Predictions of a model fitted to DFT for known or invented materials (not first-principles results)

Compound, Symmetry, Theory, Estimated band gap [eV]
K4Rb2Ga6B6O21, P21/c, ML-DFT-HSE06, 5.48
RbCoSbF6, P312, ML-DFT-HSE06, 4.62
Cs2ZnSnSe4, Fddd, ML-DFT-HSE06, 2.82
BaPb2IF5, C2/m, ML-DFT-HSE06, 3.96
Na3BiMg2O6, C2/m, ML-DFT-HSE06, 3.57
ordered Cd0.75Zn0.25P2, P21, ML-DD-r2SCANH with spin-orbit coupling, 2.04
Cs2PdC2, I4, ML-evGW0, 2.91
ZnZrTeO6, P42nm, ML-DD-r2SCANH with spin-orbit coupling, 5.10
BaRhAsF, P4/nmm, ML-DFT-HSE06, 0.00
K24Ba3GeCl32, Pm-3m, ML-HSEsol, 4.98
MnBeI4, I222, ML-GW (G₀W₀@r2SCAN), 4.85
Zr4SnN2, Cmcm, ML-DFT-HSE06, 0.00